# A fitted model's guesses for possibly hypothetical materials

ML-r²SCAN+rVV10 with HSE06 band edges run on tetragonal MgIn2SnAs4 (magnesium indium tin arsenide) (space group I-42m), substitutional C impurity at the Sn site (remark: further charges may be stable) finished: (-/0) CTL above the VBM = 1.00 eV